# A fitted model's guesses for possibly hypothetical materials

ML-HSE06 run on orthorhombic Na4SrNpGaF14 in Amm2, no. 38 finished: predicted bandgap = 3.22 eV
ML-HSE06 run on rhombohedral Nb3Bi(PO4)6 in R3, no. 146 finished: predicted bandgap = 3.99 eV